Estimated by a model fitted to DFT

With ML-estimated HSE06 hybrid DFT, we obtain for the silver–carbon complex (AgHf–CO) in m-hafnia a complex binding energy for Ag<sub>Hf</sub><sup>3-</sup> + C<sub>O</sub><sup>1+</sup> → (Ag<sub>Hf</sub>–C<sub>O</sub>)<sup>2-</sup> (energy cost of separating the pair) of 1.93 eV.
With estimated HSE06 hybrid DFT, we obtain for Sc on C's site next to Ti on Si's site in 4H-SiC (P63mc) a complex binding energy for Sc<sub>C</sub><sup>2+</sup> + Ti<sub>Si</sub><sup>0</sup> → (Sc<sub>C</sub>–Ti<sub>Si</sub>)<sup>2+</sup> (energy cost of separating the pair) of 0.93 eV.
Calculations on the chlorine–fluorine complex (Cl<sub>N</sub>–F<sub>i</sub>) in h-boron nitride (P6<sub>3</sub>/mmc, #194) with ML-estimated HSE06 hybrid DFT yield a complex binding energy for neutral defects (energy cost of separating the pair) of 5.19 eV.
Calculations on the cadmium–titanium complex (CdGa–TiGa) in α-gallium nitride with surrogate HSE06 hybrid DFT yield a complex binding energy for Cd<sub>Ga</sub><sup>1-</sup> + Ti<sub>Ga</sub><sup>1+</sup> → (Cd<sub>Ga</sub>–Ti<sub>Ga</sub>)<sup>0</sup> (energy cost of separating the pair) of 0.66 eV.
With surrogate HSE06 hybrid DFT, we obtain for a complex of carbon at a substitutional site and interstitial vanadium in c-silicon a complex binding energy for C<sub>Si</sub><sup>0</sup> + vanadium<sub>i</sub><sup>0</sup> → (C<sub>Si</sub>–vanadium<sub>i</sub>)<sup>0</sup> (energy cost of separating the pair) of 0.26 eV.
With ML-predicted HSE06 hybrid DFT, we obtain for Zn on Ga's site next to interstitial N in β-Ga2O3 (C2/m) a complex binding energy for Zn<sub>Ga</sub><sup>1-</sup> + N<sub>i</sub><sup>1-</sup> → (Zn<sub>Ga</sub>–N<sub>i</sub>)<sup>2-</sup> (energy cost of separating the pair) of -0.31 eV.
Calculations on Y on Ga's site next to interstitial Li in zinc-blende GaAs (F-43m) with ML-HSE06 hybrid DFT yield a complex binding energy for Fermi energy at mid-gap (energy cost of separating the pair) of 0.1 eV.
Calculations on interstitial K next to interstitial Na in alpha-quartz SiO2 (P3221) with ML-predicted HSE06 hybrid DFT yield a complex binding energy for K<sub>i</sub><sup>1+</sup> + Na<sub>i</sub><sup>1+</sup> → (K<sub>i</sub>–Na<sub>i</sub>)<sup>2+</sup> (energy cost of separating the pair) of -0.96 eV.